Surrogate-model predictions

CuAu3(110) on MoO3(100) | ML-estimated r2SCAN+rVV10 (remark: this method failed a lab check: work of separation) | ideal work of separation 0.86 J m⁻²
Pb(001) on a ZnAl2O4(001) substrate | ML-estimated r2SCAN+rVV10 (remark: this method failed a lab check: a work of adhesion's change between two substrates) | ideal work of separation 0.41 J m⁻²
Pnma PdGe(101) on P42/mnm RuO2(110) | ML-estimated r2SCAN+rVV10 | ideal work of separation 2.01 J m⁻²
Im-3m Na(110) on P3121 IrGe4(0001) | ML-estimated r2SCAN+rVV10 | ideal work of separation 1.36 J m⁻²
trigonal La2O3(0001) on OsSi(100) | ML-estimated r2SCAN+rVV10 | ideal work of separation 1.95 J m⁻²
YNiSb(110) on ZrS3(001) | ML-estimated r2SCAN+rVV10 | ideal work of separation 1.21 J m⁻²
Pd20Te7(11-20) on La2GeI2(0001) | ML-estimated r2SCAN+rVV10 (remark: this method failed a lab check: work of separation) | ideal work of separation 0.45 J m⁻²
TaS2(0001) on Pt2Te3(0001) | ML-estimated r2SCAN+rVV10 | ideal work of separation 0.38 J m⁻²
SiTe2(10-10) on ZrCl2(0001) | ML-estimated r2SCAN+rVV10 (remark: this method failed a lab check: work of separation) | ideal work of separation 0.19 J m⁻²
TbMg(100) on Mg2Ge(110) | ML-estimated r2SCAN+rVV10 (remark: this method failed a lab check: work of separation) | ideal work of separation 1.88 J m⁻²
YAg(110) on MoO3(100) | ML-estimated r2SCAN+rVV10 (remark: this method failed a lab check: work of separation) | ideal work of separation 3.41 J m⁻²
ZrSi(010) on Sm2O2S(01-11) | ML-estimated r2SCAN+rVV10 (remark: this method failed a lab check: work of separation) | ideal work of separation 1.05 J m⁻²